{"compound": "monolayer BiOI on Pt(100)", "method": "ML-r2SCAN+rVV10", "unrelaxed work of separation [J/m²]": 0.97}
{"compound": "ML PbI₂ supported on ZrSiS", "method": "ML-r2SCAN+rVV10", "unrelaxed work of separation [J/m²]": 0.23}